Estimated by a model fitted to DFT

ML-r2SCAN+rVV10 predicts that Ti2O3(01-12) on a ZrB12(110) substrate has a work of separation per unit area of 2.98 J m⁻².

ML-r2SCAN+rVV10 gives LiZn(111) on a CuAu(001) substrate a work of separation per unit area of 2.73 J m⁻².

ML-r2SCAN+rVV10 predicts that Im-3m Cr(111) on Pm-3n Nb3Au(111) has a work of separation per unit area of 4.26 J m⁻².

ML-r2SCAN+rVV10 predicts that P4mm PbTiO3(100) on Pm-3m KMgF3(110) has a work of separation per unit area of 1.36 J m⁻².